Within ML-r²SCAN+rVV10, K(110) on top of Ta-terminated TaN(0001) (ε-TaN type) (remark: this method failed a lab check) is found to have an interfacial work of separation of 1.33 J m⁻².
Within ML-DFT (r2SCAN), Sc₃V₁₁C₁₂ (space group R-3) is found to have a G-modulus of 169 GPa.
Within ML-DFT (r2SCAN), CuLaO₂ (space group I-4m2) (temperature: 300) is found to have a κ_L (avg., isotopically pure, 300 K, r2SCAN-BTE) of 11.2 W/mK.
LaErAl₂Te₆ (space group Pnma) was studied in ML-DFT (r2SCAN), where its G-modulus equals 20.9 GPa.
LiBe₂GaGe₄Se₈Cl₈ (space group P1) was studied in ML-DFT (r2SCAN), where its G-modulus equals 7.0 GPa.
Within ML-DFT (r2SCAN), GdAl₅Zn₂Rh₂ (space group Cmc2₁) is found to have an estimated energy gap of 0.00 eV.
Within ML-DFT (r2SCAN), the Ir host with Mg solute at T = 450 K is found to have a Gibbs free energy of grain boundary segregation of -0.45 eV.
Within ML-DFT (r2SCAN), La₂Po₂O₇ (space group Fd-3m) is found to have an estimated energy gap of 2.03 eV.
Within ML-hybrid DFT (HSE06), Ge-site As (As_Ge) in V₈Si₃GeO₂₈ (space group C2/c) (remark: further charges may be stable) is found to have an acceptor level (0/−) above E_v of 3.45 eV.
Within ML-r²SCAN+rVV10 with HSE06 band edges, NiAl(110) on top of rutile-structured ZnF₂(110) is found to have an electron injection barrier of 1.21 eV.
SrAl₂Si₂O₈ (space group P-4) was studied in ML-DFT (r2SCAN), where its electronic part of the relative permittivity at the r²SCAN level equals 2.42.
Within ML-r²SCAN+rVV10 with HSE06 band edges, α-In₂Se₃ monolayer (octahedral In down) contacted by Cd(0001) (remark: this method failed a lab check) is found to have an electron injection barrier of -0.57 eV.